ML estimates for real and hypothetical materials.

Calculations on titanium trialuminide/F-terminated diamond(111) with ML-r²SCAN with HSE06 band edges (remark: this method failed a lab check) yield an electron barrier of 0.65 eV.
With ML-r²SCAN with HSE06 band edges, we obtain for Pt3Te4/AlGaN2(000-1) (remark: this method failed a lab check) an electron barrier of 3.17 eV.
With ML-r²SCAN with HSE06 band edges, we obtain for PdGa/H-terminated diamond(100) (remark: this method failed a lab check) an electron barrier of 4.91 eV.
Calculations on Ti3Au/SiGe(100) with ML-r²SCAN with HSE06 band edges (remark: this method failed a lab check) yield an electron barrier of 0.48 eV.
With ML-r²SCAN with HSE06 band edges, we obtain for VNi3 on F-terminated diamond(110) (remark: this method failed a lab check) an electron barrier of 0.97 eV.
Calculations on TaPd2/boron phosphide (001) with ML-r²SCAN with HSE06 band edges (remark: this method failed a lab check) yield an electron barrier of 1.26 eV.
With ML-r²SCAN with HSE06 band edges, we obtain for niobium monoboride/InGaAs2(001) (remark: this method failed a lab check) an electron barrier of -0.01 eV.
Calculations on Cu2As/InAlAs2(001) with ML-r²SCAN with HSE06 band edges (remark: this method failed a lab check) yield an electron barrier of 0.66 eV.
Calculations on CuTe on Si(110), with segregated C with ML-r²SCAN with HSE06 band edges (remark: this method failed a lab check) yield an electron barrier of 0.47 eV.
Calculations on HfGe/3C-SiC(100) with ML-r²SCAN with HSE06 band edges (remark: this method failed a lab check) yield an electron barrier of 0.35 eV.
Calculations on Y2C on H-terminated diamond(110) with ML-r²SCAN with HSE06 band edges (remark: this method failed a lab check) yield an electron barrier of 3.93 eV.
With ML-r²SCAN with HSE06 band edges, we obtain for nickel diarsenide/cadmium telluride (001) (remark: this method failed a lab check) an electron barrier of 0.59 eV.
Calculations on YCo5 on AlGaN2(0001) with ML-r²SCAN with HSE06 band edges (remark: this method failed a lab check) yield an electron barrier of 1.68 eV.
Calculations on Ti3Cu4 on AlGaN2(000-1) with ML-r²SCAN with HSE06 band edges (remark: this method failed a lab check) yield an electron barrier of 1.40 eV.
With ML-r²SCAN with HSE06 band edges, we obtain for pentaniobium trisilicide/c-BN(110) (remark: this method failed a lab check) an electron barrier of 2.92 eV.
With ML-r²SCAN with HSE06 band edges, we obtain for pentatungsten trisilicide/silicon(100), with Ga segregated at the interface (remark: this method failed a lab check) an electron barrier of 0.61 eV.
With ML-r²SCAN with HSE06 band edges, we obtain for Sc5Si3 on 4H-SiC(0001) (remark: this method failed a lab check) an electron barrier of 1.10 eV.
Calculations on Nb3In/silicon(110) with ML-r²SCAN with HSE06 band edges (remark: this method failed a lab check) yield an electron barrier of 0.34 eV.
With ML-r²SCAN with HSE06 band edges, we obtain for rhodium dioxide/aluminum nitride (0001) (remark: this method failed a lab check) an electron barrier of 3.75 eV.
With ML-r²SCAN with HSE06 band edges, we obtain for Pd2B on BAs(110) (remark: this method failed a lab check) an electron barrier of 1.43 eV.
With ML-r²SCAN with HSE06 band edges, we obtain for TiZn3/boron arsenide (110) (remark: this method failed a lab check) an electron barrier of 1.39 eV.
With ML-r²SCAN with HSE06 band edges, we obtain for PtSn2/c-BN(001) (remark: this method failed a lab check) an electron barrier of 3.17 eV.
With ML-r²SCAN with HSE06 band edges, we obtain for Zr3Au/silicon(110) (remark: this method failed a lab check) an electron barrier of 0.33 eV.
Calculations on YRh/β-Ga2O3(001) with ML-r²SCAN with HSE06 band edges (remark: this method failed a lab check) yield an electron barrier of -0.08 eV.
Calculations on Y5Ge3/F-terminated diamond(110) with ML-r²SCAN with HSE06 band edges (remark: this method failed a lab check) yield an electron barrier of 0.75 eV.
With ML-r²SCAN with HSE06 band edges, we obtain for Fe3Ge/6H-SiC(0001) (remark: this method failed a lab check) an electron barrier of 0.89 eV.
With ML-r²SCAN with HSE06 band edges, we obtain for ZrNi2Si2/zinc selenide (001) (remark: this method failed a lab check) an electron barrier of 1.15 eV.
With ML-r²SCAN with HSE06 band edges, we obtain for hafnium/gallium nitride (0001) (remark: this method failed a lab check) an electron barrier of 1.18 eV.
With ML-r²SCAN with HSE06 band edges, we obtain for lithium/4H-SiC(000-1) (remark: this method failed a lab check) an electron barrier of 2.36 eV.
Calculations on YCu2/zinc telluride (110) with ML-r²SCAN with HSE06 band edges (remark: this method failed a lab check) yield an electron barrier of 0.74 eV.
With ML-r²SCAN with HSE06 band edges, we obtain for TiCu2Al/germanium(110) (remark: this method failed a lab check) an electron barrier of 0.39 eV.
Calculations on ScAu/O-terminated diamond(100) with ML-r²SCAN with HSE06 band edges (remark: this method failed a lab check) yield an electron barrier of 3.66 eV.